These calculated values have been blurred a little, so none is exact.

Our approximate r2SCAN estimate of the dopant segregation energy (interface minus Si bulk) for an interstitial O atom at the Si0.75Ge0.25-on-Si(110) interface (impurity sheet density 0.6×10¹⁴ cm⁻²) (remark: the alloy is an ordered stand-in) is about -0.09 eV.
Note that the approximate r²SCAN+rVV10 with HSE06 band edges Ec(film) - Ec(substrate) for tetragonal La2O2Te(102) on a trigonal La2O2Se(01-11) substrate is 0.8 eV.
In approximate HSE06, the association energy ((F_{O}–Hf_{Al})^{2+} from F_{O}^{+} + Hf_{Al}^{+}, energy cost of separating the pair) associated with a Hf–F defect pair (Hf_{Al}–F_{O}) in sapphire (Al2O3) is -0.36 eV.
According to approximate HSE06, the (+/2+) thermodynamic transition level below the conduction band edge for N on Te's site next to a vacancy of Zn in ZnTe (F-43m) (remark: N_Te–v_Zn(+2) can rearrange into a lower defect; the host may rearrange around N_Te–v_Zn(+2); N_Te–v_Zn(+1) can rearrange into a lower defect; the host may rearrange around N_Te–v_Zn(+1); N_Te–v_Zn can rearrange into a lower defect) equals about 2.42 eV.
The predicted ΔE (main interface site → interstitial site in bulk In0.5Al0.5As) for In0.5Al0.5As on In0.5Ga0.5As(001) with H incorporated interstitially at the interface (impurity sheet density 1.44×10¹⁴ cm⁻²), using approximate r2SCAN, is about 0.22 eV.
With the approximate HSE06 with spin–orbit coupling functional, the Ev(first layer) - Ev(second layer) for the AlAs0.625Sb0.375–In0.5Al0.5As heterointerface on a (001) In0.5Al0.5As substrate works out to about 0.17 eV.
Note on a S–C defect pair (S_{O}–C_{O}) in baddeleyite-type HfO2 (remark: C_O–S_O(+4) may not be converged; a level of C_O–S_O may be missing): metastable (4+/5+) thermodynamic transition level above the valence band edge with approximate r2SCAN is 0.91 eV.
As for a Si–Si defect pair (Si_{Ge}–Si_{Ge}) in alpha-quartz GeO2 (P3_121), the association energy (neutral defects, energy cost of separating the pair) with approximate HSE06 comes out at 0.24 eV.
At the approximate r²SCAN (VASP, relaxed) level, the ΔE_seg (bulk reference) for Al substituting for Si in plane 2 (site 3, 4 Si neighbors) at the a-Ti0.50Si0.50/Si interface, wide sample 6 is about -0.76 eV.
With approximate LDA (VASP, on a learned potential's structure, grain ang: 12, mesh ang: 21), the E_seg per defect for a Σ17(223) iridium grain boundary with hydrogen in interstice 2, carbon in interstice 3, nitrogen replacing the large-volume host atom and phosphorus replacing the small-volume one is about -1.02 eV.
We consider a vacancy–Mn defect pair (V_{Ga}–Mn_{Ga}) in wurtzite GaN (P6_3mc), for which the approximate HSE06 association energy ((Mn_{Ga}–V_{Ga})^{2+} from Mn_{Ga}^{+} + V_{Ga}^{+}, energy cost of separating the pair) is about 0.51 eV.
What does approximate r²SCAN+rVV10 with HSE06 band edges give for the p-SBH of a tetragonal WSi2(101)/chalcopyrite AgGaTe2(110) Schottky contact (remark: this method failed a lab check: a barrier's change between two metals on one substrate)? 0.9 eV.
If approximate r²SCAN with HSE06 band edges is used for the interface between Bi and AlP(001) (remark: this method failed a lab check: a barrier's change between two contacts on one III–V crystal; this method failed a lab check: a barrier's change between two nitrides or other such compounds on Si or Ge), the resulting p-SBH is about 1.69 eV.
The predicted (0/+) thermodynamic transition level above the valence band edge for a P–F defect pair (P_{C}–F_{C}) in 4H-SiC (P6_3mc), using approximate r2SCAN, is 2.6 eV.
If approximate r2SCAN is used for C on O's site next to interstitial Ga in β-Ga2O3 (C2/m) (remark: C_O–Ga_i(+6) may not be converged), the resulting (3+/6+) thermodynamic transition level above the valence band edge is about 0.64 eV.
Within approximate HSE06, the migration energy in the (0 0 1) plane for Br migration by the interstitial mechanism in ZnO (P63mc, wurtzite, charge +1) (remark: In r2SCAN a form with the displaced host atom further from the guest, or the host further rearranged, lies up to 0.2 eV below the lowest compact form) comes to 0.27 eV.
Going by approximate HSE06, the (2−/−) thermodynamic transition level below the conduction band edge for a H–vacancy defect pair (H_{i}–V_{O}) in cubic Y2O3 should be about 0.00 eV.
